Ac2PI2Cl (Ibam, No. 72) was studied in ML-r2SCAN+rVV10, where its density-of-states mass of conduction electrons equals 0.55 m0.

Within ML-r2SCAN, IrPTe (Pmn21) is found to have a density-of-states mass of conduction electrons of 0.71 m0.